# Values estimated by a neural network for real and hypothetical materials (not first-principles results)

Within ML-r2SCAN with HSE06 band edges, O on Bi's site in BiN (space group P63mc) (remark: further charges may be stable) is found to have a charge-state transition level (0/−) referenced to the VBM of 0.5 eV.
Within ML-r2SCAN with HSE06 band edges, a gallium atom occupying a sulfur lattice site (Ga(S)) in Ag2CdGeS4 (space group Pmn2_1) (remark: further charges may be stable) is found to have a charge-state transition level (0/−) referenced to the VBM of 1.4 eV.
Mn on Al's site in AlSb (space group P63mc) was studied in ML-DD-RSH-CAM (remark: further charges may be stable), where its charge-state transition level (0/−) referenced to the VBM equals 0.1 eV.
Within ML-DFT-HSE06, a beryllium atom occupying a selenium lattice site (Be(Se)) in Co2Ge3Se3 (space group R-3) (remark: further charges may be stable) is found to have a charge-state transition level (0/−) referenced to the VBM of 0.2 eV.
Within ML-DFT-HSE06, a nitrogen atom occupying an arsenic lattice site (N(As)) in AuAsO4 (space group C2/c) (remark: further charges may be stable) is found to have a charge-state transition level (0/−) referenced to the VBM of 2.8 eV.
Within ML-r2SCAN+rVV10 with HSE06 band edges, a palladium atom occupying a chlorine lattice site (Pd(Cl)) in In4Se3Cl4O (space group P2) (remark: further charges may be stable) is found to have a charge-state transition level (0/−) referenced to the VBM of 1.3 eV.
Antisite sulfur on the gallium sublattice (S(Ga)) in GaMo4S8 (space group R3m) was studied in ML-DFT-HSE06 (remark: further charges may be stable), where its charge-state transition level (0/−) referenced to the VBM equals 0.8 eV.
Within ML-DFT-HSE06, Mg on Y's site in Y4Al2O9 (space group P21/c) (remark: further charges may be stable) is found to have a charge-state transition level (0/−) referenced to the VBM of 1.1 eV.
A zinc atom occupying an aluminum lattice site (Zn(Al)) in Al2AsP (space group Immm) was studied in ML-r2SCAN+rVV10 with HSE06 band edges (remark: further charges may be stable), where its charge-state transition level (0/−) referenced to the VBM equals 0.2 eV.
Within ML-DFT-HSE06, an iron atom occupying a magnesium lattice site (Fe(Mg)) in olivine-type magnesium thioaluminate (remark: further charges may be stable) is found to have a charge-state transition level (0/−) referenced to the VBM of 3.5 eV.
Within ML-DD-RSH-CAM, antisite zinc on the silicon sublattice (Zn(Si)) in Zn2Si3O8 (space group P4_332) (remark: further charges may be stable) is found to have a charge-state transition level (0/−) referenced to the VBM of 2.6 eV.
Within ML-r2SCAN with HSE06 band edges, a lutetium atom occupying a cadmium lattice site (Lu(Cd)) in Cd2SnSiP4 (space group I-4) (remark: further charges may be stable) is found to have a charge-state transition level (0/−) referenced to the VBM of 1.9 eV.
Within ML-r2SCAN with HSE06 band edges, a magnesium atom occupying a boron lattice site (Mg(B)) in Sr3B2S6 (space group C2/c) (remark: further charges may be stable) is found to have a charge-state transition level (0/−) referenced to the VBM of 1.0 eV.
Within ML-DFT-HSE06, Li on Zn's site in CsHoZnTe3 (space group Cmcm) (remark: further charges may be stable; 4f levels left out) is found to have a charge-state transition level (0/−) referenced to the VBM of 0.0 eV.
Within ML-DFT-HSE06, N on O's site in ZnAs2O4 (space group P21/c) (remark: further charges may be stable) is found to have a charge-state transition level (0/−) referenced to the VBM of 1.7 eV.
C on N's site in Mg2VN3 (space group Cmc21) was studied in ML-r2SCAN with HSE06 band edges (remark: further charges may be stable), where its charge-state transition level (0/−) referenced to the VBM equals 1.4 eV.
Within ML-DFT-HSE06, Ca on Bi's site in BiScO4 (space group Cmmm) (remark: further charges may be stable) is found to have a charge-state transition level (0/−) referenced to the VBM of 0.9 eV.
Within ML-DD-RSH-CAM, a nickel atom occupying a hafnium lattice site (Ni(Hf)) in Hf3ZrO8 (space group P-1) (remark: further charges may be stable) is found to have a charge-state transition level (0/−) referenced to the VBM of 1.6 eV.
An oxygen atom occupying an arsenic lattice site (O(As)) in Sr2MgAs2 (space group Cmc2_1) was studied in ML-r2SCAN+rVV10 with HSE06 band edges (remark: further charges may be stable), where its charge-state transition level (0/−) referenced to the VBM equals 1.7 eV.
An aluminum atom occupying an arsenic lattice site (Al(As)) in zinc hexafluoroarsenate (Zn(AsF6)2) (space group P1) was studied in ML-DFT-HSE06 (remark: further charges may be stable), where its charge-state transition level (0/−) referenced to the VBM equals 2.3 eV.
A nitrogen atom occupying an oxygen lattice site (N(O)) in stannic selenite (Sn(SeO3)2) (space group P2_1/c) was studied in ML-r2SCAN with HSE06 band edges (remark: further charges may be stable), where its charge-state transition level (0/−) referenced to the VBM equals 2.3 eV.
Within ML-r2SCAN with HSE06 band edges, an oxygen atom occupying a phosphorus lattice site (O(P)) in lithium hexafluorophosphate (LiPF6) (space group R-3) (remark: further charges may be stable) is found to have a charge-state transition level (0/−) referenced to the VBM of 4.8 eV.
Within ML-DD-RSH-CAM, the oxygen vacancy (V(O)) in zirconium orthogermanate (ZrGeO4) (space group I4_1/amd) (remark: further charges may be stable) is found to have a charge-state transition level (0/−) referenced to the VBM of 6.3 eV.
Antisite niobium on the tin sublattice (Nb(Sn)) in Sr6SnNb4O18 (space group R-3m) was studied in ML-DD-RSH-CAM (remark: further charges may be stable), where its charge-state transition level (0/−) referenced to the VBM equals 4.8 eV.
Within ML-DFT-HSE06, Li on Cd's site in Cu2CdSiTe4 (space group I-42m) (remark: further charges may be stable) is found to have a charge-state transition level (0/−) referenced to the VBM of 0.0 eV.
Within ML-r2SCAN+rVV10 with HSE06 band edges, a magnesium atom occupying a gallium lattice site (Mg(Ga)) in CdGaSbSe (space group R3m) (remark: further charges may be stable) is found to have a charge-state transition level (0/−) referenced to the VBM of 0.0 eV.
A potassium atom occupying a barium lattice site (K(Ba)) in Ba2O(CN2) (space group R-3m) was studied in ML-DFT-HSE06 (remark: further charges may be stable), where its charge-state transition level (0/−) referenced to the VBM equals 0.4 eV.
Within ML-r2SCAN with HSE06 band edges, a phosphorus atom occupying a sulfur lattice site (P(S)) in palladium monosulfide (PdS) (space group P4_2/m) (remark: further charges may be stable) is found to have a charge-state transition level (0/−) referenced to the VBM of 0.6 eV.
C on As's site in SrAs (space group P-62m) was studied in ML-DFT-HSE06 (remark: further charges may be stable), where its charge-state transition level (0/−) referenced to the VBM equals 0.8 eV.
C vacancy in C5H11NO5 (space group Cc) was studied in ML-DFT-HSE06 (remark: further charges may be stable), where its charge-state transition level (0/−) referenced to the VBM equals 4.1 eV.
Within ML-DD-RSH-CAM, a lithium atom occupying a beryllium lattice site (Li(Be)) in Hg2BeTe3 (space group Cmc2_1) (remark: further charges may be stable) is found to have a charge-state transition level (0/−) referenced to the VBM of 0.0 eV.
Within ML-DD-RSH-CAM, Sr on Rb's site in Rb7TlTe4 (space group R-3m) (remark: further charges may be stable) is found to have a charge-state transition level (0/−) referenced to the VBM of 3.2 eV.